Q: What does ML-r2SCAN+rVV10 give for cubic Ba4B4At3Ir4 (#225)?
A: The formation energy from the elements is -0.78 eV atom⁻¹.

Task: estimate the ML-r2SCAN result for BaBi3As3S (Cmcm).
Answer: formation energy from the elements -0.53 eV atom⁻¹

Q: What does ML-r2SCAN give for tetragonal Cu4Sn3Si (copper tin silicide) (#123)?
A: The formation energy from the elements is 0.13 eV atom⁻¹.

Q: What does ML-r2SCAN give for Sc3TaO7 (Cmcm)?
A: The formation energy from the elements is -3.60 eV atom⁻¹.